# Approximate values from a learned model for possibly hypothetical materials (not calculations)

With ML-r2SCAN+rVV10, we obtain for Ge14H18CdO12S2 in P-1, No. 2 a cohesive energy Ec of 3.8 eV atom⁻¹. Calculations on Pd4Ni15Sn in P4/mmm, No. 123 with ML-DFT-r2SCAN yield a cohesive energy Ec of 4.5 eV atom⁻¹.